Na$_{3}$Ti$_{4}$SbO$_{12}$ (R3) by ML-r²SCAN -> bulk modulus 130 GPa
La$_{5}$Ir$_{2}$Pt$_{2}$ (Cmce) by ML-r²SCAN -> bulk modulus 74 GPa
As2GaCrSe6 (C2/m) by ML-r²SCAN -> bulk modulus 23 GPa
BaPd$_{7}$ (Fm$\bar{3}$m) by ML-r²SCAN -> bulk modulus 124 GPa
SnSF$_{2}$ (P3$_{1}$21) by ML-r2SCAN+rVV10 -> bulk modulus 24 GPa
Ca$_{3}$MnCu$_{2}$O$_{6}$ (C2/m) by ML-r2SCAN+U+rVV10 -> bulk modulus 131 GPa
K2Si2O5 (P21/c) by ML-r²SCAN -> bulk modulus 38 GPa
Ga$_{2}$AsTe (I4$_{1}$/amd) by ML-r2SCAN+rVV10 -> bulk modulus 70 GPa